Machine-learning estimates (not calculations).

According to ML-r2SCAN with HSE06's shift, a-SiSnLuOx (Si:Sn:Lu = 69:19:12) (remark: a learned potential made the glass; this method failed a lab check) has a predicted Tauc gap of 4.69 eV.